1. BaMoO4 in C2/c, interstitial H: ML-DD-RSH-CAM (remark: further charges may be stable) (+/0) thermodynamic transition level above the valence band edge 4.90 eV
2. tetragonal Ba₂N₂Zn in I4/mmm, No. 139, nitrogen vacancy defect (Vac_N): ML-DD-RSH-CAM (remark: further charges may be stable) (+/0) thermodynamic transition level above the valence band edge 1.65 eV
3. orthorhombic ClF₈OSb in Pna2₁, No. 33, fluorine vacancy defect (Vac_F): ML-DD-RSH-CAM (remark: further charges may be stable) (+/0) thermodynamic transition level above the valence band edge 4.85 eV
4. triclinic K₈Na₃S₈Se₄V in P1̄, No. 2, antisite potassium on the sulfur sublattice (K_S): ML-HSE06 (remark: further charges may be stable) (+/0) thermodynamic transition level above the valence band edge 0.98 eV
5. RbNdS2O8 in Pbcn, interstitial O: ML-r2SCAN with HSE06 band edges (remark: further charges may be stable; 4f levels left out) (+/0) thermodynamic transition level above the valence band edge 1.70 eV
6. monoclinic divanadium pentoxide (V₂O₅) in C2/m, No. 12, nitrogen substituting for oxygen (N_O): ML-r2SCAN+rVV10 with HSE06 band edges (remark: further charges may be stable) (+/0) thermodynamic transition level above the valence band edge 1.31 eV
7. MgBeS2 in Pmn21, S on Be's site: ML-HSE06 (remark: further charges may be stable) (+/0) thermodynamic transition level above the valence band edge 0.92 eV
8. orthorhombic F₂GeIn₂O₄ in Pnma, No. 62, fluorine vacancy defect (Vac_F): ML-r2SCAN with HSE06 band edges (remark: further charges may be stable) (+/0) thermodynamic transition level above the valence band edge 3.66 eV